Surrogate-model predictions

B₆P (0001) [R3̄m] on a SrCO₃ (001) [Pnma] substrate by surrogate r2SCAN+rVV10 => work of separation 0.8 J/m²
YRh₂ (100) [Fd3̄m] on a GeAsSe (001) [Pnna] substrate by surrogate r2SCAN+rVV10 (remark: this method failed a lab check: work of separation) => work of separation 1.71 J/m²
F-43m YNiBi(110) on P-4m2 HgCdTe2(112) [zincblende (110)] by surrogate r2SCAN+rVV10 => work of separation 1.53 J/m²
Pnma GdGaO3(100) on I-42d CuGaS2(110) by surrogate r2SCAN+rVV10 => work of separation 1.27 J/m²
Fm-3m Pt(100) on Immm Li2PdO2(011) by surrogate r2SCAN+rVV10 (remark: this method failed a lab check: work of separation) => work of separation 1.24 J/m²
Pm-3m PdCu3(100) on Pbca PdSe2(001) by surrogate r2SCAN+rVV10 (remark: this method failed a lab check: work of separation) => work of separation 1.6 J/m²
I4/mmm TaNi2(110) on I4/mmm OsAl2(001) by surrogate r2SCAN+rVV10 (remark: this method failed a lab check: work of separation) => work of separation 3.82 J/m²
NdCd (100) [Pm3̄m] on a Hf₃Ge (100) [P4₂/n] substrate by surrogate r2SCAN+rVV10 => work of separation 2.99 J/m²